## SrCaSiZn in R3m
ML-r2SCAN+rVV10 results
optical absorption per unit volume of a small spherical particle in water between 700 and 1350 nm: 7.44 μm²/μm³

## Mg₈Ta₂Pd intermetallic in C2/m
ML-r2SCAN meta-GGA results
optical absorption per unit volume of a small spherical particle in water between 700 and 1350 nm: 4.06 μm²/μm³